Machine-learning estimates, not calculations

1. α-Al2O3, 1NN complex of Sn on the Al sublattice with interstitial Cr: estimated HSE06 binding energy (positive if they attract) (Sn_Al(0) + Cr_i(0) → Sn_Al–Cr_i(0)) 1.27 eV
2. zinc-blende SiGe, As on Si's site next to N on Ge's site, an ordered alloy: ML-predicted HSE06 binding energy of the neutral pair 1.58 eV
3. rutile SnO2 in P42/mnm, Ag on Sn's site next to interstitial Co: ML-HSE06 defect-pair binding energy for Ag_Sn(-3) + Co_i(+2) → Ag_Sn–Co_i(-1) 3.35 eV
4. monoclinic HfO2 in P21/c, Sr atom occupying a Hf site paired with a Cr interstitial: ML-estimated HSE06 reaction energy gain for Sr_Hf(-2) + Cr_i(+2) → Sr_Hf–Cr_i(0) 1.42 eV
5. c-Si, substitutional Te on the Si site immediately neighbouring Li at an interstitial site: ML-estimated HSE06 complex binding energy with E_F at mid-gap -0.17 eV
6. diamond, Na interstitial beside Mg substituting for C: surrogate HSE06 pair binding energy for a Fermi level at the conduction band's bottom 3.44 eV
7. 4H-SiC in P63mc, Al occupying one Si site and F at a site normally held by C on neighbouring sites: estimated HSE06 binding energy (positive if they attract) (between neutral defects) 4.09 eV
8. diamond-cubic Ge in Fd-3m, Cd on Ge's site next to interstitial Cr: ML-estimated HSE06 binding energy at E_F = the conduction band's bottom 0.82 eV
9. zinc-blende InP, Sn_In-W_In complex: ML-HSE06 complex binding energy for total charge +1 0.03 eV
10. wurtzite GaN, W at a site normally held by Ga and one W atom in place of a host Ga atom side by side: ML-HSE06 complex binding energy, W_Ga(+1) + W_Ga(+2) → W_Ga–W_Ga(+3) -0.44 eV
11. cuprite Cu2O, yttrium at a copper site next to a F_i interstitial: ML-estimated HSE06 neutral-state association energy 1.99 eV
12. hexagonal La2O3 in P-3m1, nearest-neighbour configuration of a single Fe interstitial and Y occupying one La site: estimated HSE06 binding energy (positive if they attract) (Y_La(0) + Fe_i(0) → Y_La–Fe_i(0)) 0.25 eV
13. HfZrO4 in Pc, 1NN complex of Na at an interstitial site with C on the Zr sublattice, an ordered alloy: ML-HSE06 pair binding energy for a Fermi level at mid-gap 1.1 eV
14. B1 MgO, N at an interstitial site and one K atom in an interstitial position side by side: ML-HSE06 association energy for K_i(+1) + N_i(-1) → K_i–N_i(0) 0.77 eV
15. wurtzite ZnO in P63mc, complex of a Nb atom occupying a Zn site and S replacing an O atom: ML-predicted HSE06 association energy for Nb_Zn(+1) + S_O(0) → Nb_Zn–S_O(+1) 0.01 eV
16. bixbyite In2O3, S on the O sublattice next to Si substituting for In: ML-estimated HSE06 binding energy (attraction positive) for S_O(+6) + Si_In(+1) → S_O–Si_In(+7) -0.03 eV
17. cubic BAs in F-43m, S_As-H_i complex: estimated HSE06 binding energy of the pair in charge state +1 0.58 eV
18. monoclinic ZrO2, one Mn atom in an interstitial position and substitutional Ca on the Zr site on neighbouring sites: ML-predicted HSE06 neutral-state association energy 4.98 eV
19. cubic AlAs, Ag_Al-In_Al pair: estimated HSE06 fixed-charge binding energy (q = +1) 0 eV
20. cubic Y2O3 in Ia-3, Ge on Y's site next to interstitial vanadium (V, which isn't a vacancy): surrogate hybrid DFT (HSE06) pairing energy (> 0 is attractive) for Ge_Y⁺¹ + vanadium_i⁺¹ → (Ge_Y-vanadium_i)⁺² 0.97 eV
21. hexagonal GeO2, B at a Ge site paired with substitutional Ca on the Ge sublattice: ML-estimated HSE06 energy released by the reaction B_Ge(-1) + Ca_Ge(0) → B_Ge–Ca_Ge(-1) 1.43 eV
22. β-Si3N4 in P63/m, Mg on Si's site next to S on N's site: ML-HSE06 charge-neutral pair binding energy 5.5 eV
23. beta-Ga2O3 in C2/m, nearest-neighbour pair of Ni at an interstitial site and the Ti-on-Ga substitution: estimated HSE06 complex binding energy, Ti_Ga(+1) + Ni_i(0) → Ti_Ga–Ni_i(+1) 0.13 eV
24. wurtzite AlN in P63mc, extra Ni atom between lattice sites and the Zr-on-Al substitution on neighbouring sites: estimated HSE06 E_B (neutral) 0.69 eV
25. BN in F-43m, Na at an interstitial site in the first coordination shell of La at a site normally held by B: estimated HSE06 binding energy (positive if they attract) (La_B(0) + Na_i(+1) → La_B–Na_i(+1)) 0.58 eV
26. bulk 2H-WS2, complex of Se on the S sublattice and a single S vacancy at nearest-neighbour separation: surrogate HSE06 binding energy (positive if they attract) (between neutral defects) 0.02 eV
27. antiferrodistortive SrTiO3, single Ag atom replacing Ti paired with Ba on the Ti sublattice at nearest-neighbour distance: ML-HSE06 neutral binding energy 0.5 eV
28. α-quartz SiO2, lithium atom occupying a silicon site paired with an extra, interstitial potassium atom: surrogate HSE06 E_B (neutral) 8.11 eV
29. anatase TiO2 in I41/amd, Be substituting for Ti adjacent to substitutional Mo on the Ti site: surrogate HSE06 complex binding energy, Be_Ti(+1) + Mo_Ti(+2) → Be_Ti–Mo_Ti(+3) 0.14 eV
30. bulk 2H-MoS2, Li on Mo's site next to interstitial Fe: surrogate HSE06 Fermi-level-dependent binding energy at the conduction band's bottom 1.91 eV
31. zinc-blende GaAs, first-neighbour pair formed by a single Li interstitial and Cl substituting for As: ML-estimated HSE06 neutral complex dissociation energy 0.28 eV
32. cubic CdTe, P on the Cd site next to Ti on the Cd site: ML-estimated HSE06 binding energy (positive if they attract) (P_Cd(+1) + Ti_Cd(0) → P_Cd–Ti_Cd(+1)) 0.25 eV